# A fitted model's guesses

ML-r2SCAN+U run on Ag3Li3Al2F12 (space group Ia-3d), temperature: 300 K finished: isotopically pure lattice thermal conductivity = 1.3 W/mK
ML-r2SCAN meta-GGA run on AgScTe2 (space group Pbca), temperature: 300 K finished: isotopically pure lattice thermal conductivity = 0.7 W/mK
ML-r2SCAN meta-GGA run on BaNd2O4 (space group Fd-3m), temperature: 300 K finished: isotopically pure lattice thermal conductivity = 9 W/mK
ML-r2SCAN+U run on Mg2Fe3O8 (space group P6_3mc), temperature: 300 K finished: isotopically pure lattice thermal conductivity = 9 W/mK
ML-r2SCAN+rVV10 run on CuAl3O2N2 (space group P-3m1), temperature: 300 K finished: isotopically pure lattice thermal conductivity = 57 W/mK
ML-r2SCAN meta-GGA run on Cu2SiTe3 (space group Cmc2_1), temperature: 300 K finished: isotopically pure lattice thermal conductivity = 7 W/mK
ML-r2SCAN+D4 run on Ra2SiS4 (space group Pnma), temperature: 300 finished: r2SCAN-BTE orientationally averaged lattice thermal conductivity at 300 K in the isotopically pure limit = 0.5 W/mK
ML-r2SCAN meta-GGA run on SiTe9As6P3Pd (space group Pnma), temperature: 300 K finished: isotopically pure lattice thermal conductivity = 0.7 W/mK